- Ta2Si on a BP(001) substrate: ML-r2SCAN with HSE06 band edges (remark: this method failed a lab check) n-type SBH 1.07 eV
- Sr4Nb2O9 in P63/m, tungsten on the niobium site: ML-hybrid DFT (HSE06) (remark: further charges may be stable) donor level (0/+) above Ev 4.02 eV
- non-crystalline Si0.77Al0.23O0.51N0.91: ML-r2SCAN+rVV10 (remark: a learned potential made the glass) material density 2.93 g cm⁻³
- Al (aluminium) in P63/mmc, dilute-limit Ag incorporation: ML-r2SCAN+rVV10 solution enthalpy referenced to the pure solute element 0.31 eV
- non-crystalline Se50Ge24S16Si10: ML-r2SCAN+D3 (remark: a learned potential made the glass) estimated bandgap without tail states 1.86 eV
- Ni3Sb on a diamond(100) substrate: ML-DFT (r2SCAN) interfacial energy σ 3.75 J/m2
- RaGdSi4N7 in P63mc: ML-DFT (r2SCAN) estimated Eg 3.14 eV
- Zr4AuGa3 in Pmm2: ML-DFT (r2SCAN) formation energy from the elements -0.64 eV per atom
- SrK2CuSe4 in P2/m: ML-r2SCAN+rVV10 plasma frequency ωp 2.16 eV
- Ti2AuSi4 in Cmcm: ML-DFT (r2SCAN) ρ(300 K) 34.0 μΩ cm
- Pm-3m CuAu3(111) on F-43m GaAs(110): ML-r2SCAN+rVV10 (remark: this method failed a lab check) interfacial work of separation 1.32 J/m2
- LaB6(111)/MgGeN2(010) stack: ML-r2SCAN+rVV10 with HSE06 band edges (remark: this method failed a lab check) n-type SBH 1.62 eV